Estimated by a model fitted to DFT

MgAu(100) (Pm-3m) grown on ZrO2(111) (Fm-3m) / ML-estimated r2SCAN+rVV10 (remark: this method failed a lab check: work of separation) / interface separation energy 1.44 J/m^2
MoP(10-11) (P-6m2) grown on Ta2C(10-10) (P-3m1) / ML-estimated r2SCAN+rVV10 / interface separation energy 4.94 J/m^2
InF3(10-14) (R-3c) grown on ZnSiN2(010) (Pna2_1) / ML-estimated r2SCAN+rVV10 / interface separation energy 2.08 J/m^2
Fd-3m PrMg2(110) on P4/mmm Ba2Nb5O9(001) / ML-estimated r2SCAN+rVV10 / interface separation energy 1.91 J/m^2
P4mm BaTiO3(110) on Pm-3m KZnF3(110) / ML-estimated r2SCAN+rVV10 / interface separation energy 2.23 J/m^2
Be(0001) on Ti-ended CaTiO3(010) (orthorhombic perovskite structure) / ML-estimated r2SCAN+rVV10 (remark: this method failed a lab check: a work of adhesion's change between two substrates) / work of interfacial separation per unit area 1.55 J/m^2
IrSi(011) (Pnma) grown on Ho(10-10) (P6_3/mmc) / ML-estimated r2SCAN+rVV10 / interface separation energy 4.05 J/m^2
FeAl3Si2(001) (Pbcn) grown on BaAg2(011) (Imma) / ML-estimated r2SCAN+rVV10 / interface separation energy 1.84 J/m^2
PtSn(10-10) (P6_3/mmc) grown on CaZn2As2(0001) (P-3m1) / ML-estimated r2SCAN+rVV10 (remark: this method failed a lab check: work of separation) / interface separation energy 1.04 J/m^2
Sr(111) on Ga2O3(11−20) (corundum structure) / ML-estimated r2SCAN+rVV10 (remark: this method failed a lab check: a work of adhesion's change between two substrates) / work of interfacial separation per unit area 2.41 J/m^2
Pm-3m SrTiO3(110) on Fm-3m HgF2(110) / ML-estimated r2SCAN+rVV10 / interface separation energy 2.24 J/m^2
Ti5Se4(100) (I4/m) grown on ZrRh3(110) (Pm-3m) / ML-estimated r2SCAN+rVV10 / interface separation energy 2.59 J/m^2
Pd(100) (Fm-3m) grown on TaB(010) (Cmcm) / ML-estimated r2SCAN+rVV10 / interface separation energy 5.36 J/m^2
Pd(100) (Fm-3m) grown on ZrH2(101) (I4/mmm) / ML-estimated r2SCAN+rVV10 / interface separation energy 3.77 J/m^2
NbN(100) (Fm-3m) grown on SrS2(001) (I4/mcm) / ML-estimated r2SCAN+rVV10 (remark: this method failed a lab check: work of separation) / interface separation energy 2.02 J/m^2
Pm-3m VRh3(100) on P6/mmm NbB2(0001) / ML-estimated r2SCAN+rVV10 / interface separation energy 6 J/m^2
Pnma NiSi(001) on F-43m AlAs(110) / ML-estimated r2SCAN+rVV10 (remark: this method failed a lab check: work of separation) / interface separation energy 1.56 J/m^2
P-6m2 TaN(10-10) on I41/a BaMoO4(001) / ML-estimated r2SCAN+rVV10 (remark: this method failed a lab check: work of separation) / interface separation energy 0.96 J/m^2
MoSe2(0001) (P6_3/mmc) grown on CrSBr(001) (Pmmn) / ML-estimated r2SCAN+rVV10 / interface separation energy 0.23 J/m^2
P4/nmm PbClF(001) on P-62m SrAs(10-10) / ML-estimated r2SCAN+rVV10 / interface separation energy 0.94 J/m^2
R-3m As(0001) on P63/mmc PtSb(10-10) / ML-estimated r2SCAN+rVV10 / interface separation energy 0.45 J/m^2
Fm-3m K2SnCl6(100) on R-3m B(01-12) / ML-estimated r2SCAN+rVV10 / interface separation energy 0.64 J/m^2
CoAl(110) on Si2N2O(010) (sinoite structure) / ML-estimated r2SCAN+rVV10 (remark: this method failed its lab check) / work of interfacial separation per unit area 2.14 J/m^2
Hf(0001) on top of ZrO2(100) (polar orthorhombic hafnia structure) / ML-estimated r2SCAN+rVV10 (remark: this method failed a lab check: a work of adhesion's change between two substrates) / work of interfacial separation per unit area 2.71 J/m^2
NbTe4(110) (P4/mcc) grown on LiC(101) (Immm) / ML-estimated r2SCAN+rVV10 (remark: this method failed a lab check: work of separation) / interface separation energy 0.23 J/m^2
F-43m ZnSe(110) on I-4 ZnAl2Te4(100) / ML-estimated r2SCAN+rVV10 / interface separation energy 0.18 J/m^2
InSb(111)A (F-43m) grown on BaAgSb(0001) (P6_3/mmc) / ML-estimated r2SCAN+rVV10 / interface separation energy 0.94 J/m^2
LaCd(110) (Pm-3m) grown on Ti3Al(0001) (P6_3/mmc) / ML-estimated r2SCAN+rVV10 / interface separation energy 2.52 J/m^2
HoRh(110) (Pm-3m) grown on ZrGeO4(001) (I4_1/a) / ML-estimated r2SCAN+rVV10 (remark: this method failed a lab check: work of separation) / interface separation energy 2.37 J/m^2
P42/mnm RuIn3(001) on Fm-3m PbTe(100) / ML-estimated r2SCAN+rVV10 / interface separation energy 0.91 J/m^2
Li(110) on OsO2(101) (rutile structure) / ML-estimated r2SCAN+rVV10 (remark: this method has passed no lab check, and failed one on pairs that react) / work of interfacial separation per unit area 2.86 J/m^2
Fe3Al(110) (Fm-3m) grown on RuP2(101) (Pnnm) / ML-estimated r2SCAN+rVV10 (remark: this method failed a lab check: work of separation) / interface separation energy 3.47 J/m^2